Ni2Sc2O7 in Fd-3m, #227, at 300 K by ML-r²SCAN+U => isotopically pure lattice thermal conductivity 11.9 W m-1 K-1
ErAs/O-terminated diamond (001) interface by ML-r²SCAN with HSE06 band edges (remark: this method failed a lab check; 4f levels left out) => electron Schottky barrier 3.67 eV
VNb3Se6 in Cmcm, #63, (010) slab by ML-r²SCAN+rVV10 => surface formation energy 0.85 J/m2
YPt4In6 in I-4m2 by ML-r²SCAN, quasi-harmonic to first order => direction-averaged linear expansion coefficient αL(300 K) computed with the r2SCAN functional 11.1 10⁻⁶/K
CuZn (110) on Li2O (111) by ML-r²SCAN+rVV10 (remark: this method failed a lab check) => ideal work of separation (W_sep) 0.53 J/m2
cubic Co2FeAl (100)/orthorhombic PbZrO3 (001) interface by ML-r²SCAN+rVV10 (remark: this method failed a lab check) => separation work 2.58 J/m2
monolayer phosphorene on Rh(100) by ML-r²SCAN+rVV10 with HSE06 band edges (remark: this method failed a lab check) => electron Schottky barrier 0.38 eV
amorphous Hf oxynitride with 39% N by ML-r²SCAN with HSE06's shift (remark: a learned potential made the glass; this method failed a lab check) => predicted Tauc-plot optical bandgap 3.42 eV
Ta3Cu2In in P21/c, #14 by ML-DFT (r2SCAN) => plasma energy 3.12 eV
SrAlGe in P63/mmc, #194, (10-10) slab by ML-DFT (r2SCAN) => E_vac − EF 2.98 eV
HfZrFe2 in P4/mmm, #123, (110) slab by ML-DFT (r2SCAN) => r2SCAN-calculated oxygen adsorption energy ΔE_O -2.76 eV
Li21U4Au7Se24 in R3, #146 by ML-HSE06 with spin–orbit coupling => hole effective mass 4.3 m0
La2PdPt4Si3 in P-4m2 by ML-DFT (r2SCAN) => plasma energy 4.05 eV
SrHgSe2 in P-4m2, interstitial Hg by ML-hybrid DFT (HSE06) (remark: further charges may be stable) => (1+/0) level relative to the valence band maximum 1.24 eV
Na (110) on Ti5Si3 (10−10) by ML-r²SCAN+rVV10 (remark: this method failed a lab check) => ideal work of separation (W_sep) 1.22 J/m2
cubic Al (110)/monoclinic Lu2Si2O7 (110) interface by ML-r²SCAN+rVV10 with HSE06 band edges (remark: this method failed a lab check) => electron Schottky barrier 1.48 eV
K5AgAs2 in P63/mmc by ML-hybrid DFT (HSE06) => predicted electronic band gap 0.98 eV
V4NbPd3 in Pmmm, #47 by ML-DFT (r2SCAN) => predicted electronic band gap 0.00 eV
KAlTeSe in C2/c, #15 by an ML model of an optimally tuned hybrid with spin-orbit coupling => predicted electronic band gap 3.95 eV
Ca2PF in Pmmn, #59, at 300 K by ML-DFT (r2SCAN) => isotopically pure lattice thermal conductivity 6.6 W m-1 K-1
amorphous SiO2/HfO2 gate stack with 75% Y–25% Ce oxide dipole layer by ML-DFT (r2SCAN) (remark: a learned potential made the glass; this method failed a lab check; the HfO2 is largely crystalline) => threshold voltage shift -0.442 V
LaAl0.75Sc0.25O3–KSbO3 heterointerface on a (001) SrSnO3 substrate by an ML model of a dielectric-dependent hybrid with spin–orbit coupling (remark: this method failed a lab check) => conduction band discontinuity ΔEc (positive if higher in KSbO3) -4.04 eV
tetragonal TiAl3 (101)/trigonal BaMg2As2 (0001) interface, coincidence cell 2 by ML-r²SCAN+rVV10 (remark: this method failed a lab check) => separation work 1.46 J/m2
Ca2NdNbO6 in Pc, #7 by ML-DFT (r2SCAN) => ε∞ (r2SCAN) 4.22